crystal  symmetry  case  functional  remark  result
AgGe2Te3  Immm, No. 71  (103) facet  an ML model of the study of adsorption in HSE06+D4 (starting from r2SCAN+rVV10's structures)  -  CO adsorption energy (HSE06+D4) -0.23 eV
MnAl2O4  I41/amd, No. 141  (100) facet, from the bulk band edges  ML-r2SCAN+U  -  valence band maximum below the vacuum level 5.18 eV
non-crystalline Al0.6Si0.23Zn0.17O1.53  -  -  ML-r2SCAN with HSE06's shift  a learned potential made the glass; this method failed a lab check  predicted Tauc bandgap Eg 4.86 eV
Cu3AsB4  Pmn21, No. 31  neutral Cu vacancy, Cu-rich conditions  ML-r2SCAN  -  defect formation energy 0.50 eV
In15GaTe8Se16  Cm, No. 8  -  ML-HSEsol  -  predicted energy band gap 1.88 eV
P-4m2 CdZnTe2 (112) [zincblende (110)] grown on R-3m CaCN2 (01-12)  -  -  ML-r2SCAN+rVV10 with HSE06 band edges  -  valence-band edge of CdZnTe2 above that of CaCN2 1.19 eV
monolayer BiOI on VTe2  -  -  ML-r2SCAN+rVV10  -  rigid work of separation 0.23 J/m^2
InYO3  R3c, No. 161  Y antisite on the In site, in the growth limit that most favours this defect  ML-r2SCAN with HSE06 band edges  further charges may be stable  E_form (EF at midgap) 0.15 eV
Zn0.5625Cd0.4375S0.4375Se0.5625/In0.75Al0.25As0.5P0.5 on AlAs0.75Sb0.25(001)  -  -  ML-HSE06 with spin–orbit coupling  this method failed a lab check  valence-band edge of Zn0.5625Cd0.4375S0.4375Se0.5625 above that of In0.75Al0.25As0.5P0.5 -0.77 eV
crystalline ScTa on amorphous Al2O3  -  -  ML-r2SCAN  a learned potential made the glass  unrelaxed work of adhesion 4.31 J/m^2
Zr6GeTe  Pm-3, No. 200  -  ML-r2SCAN  -  bulk modulus 109 GPa
In contact on Cd2SeTe (001)  -  -  ML-r2SCAN  -  interfacial energy per unit area (γ_int) 0.02 J/m^2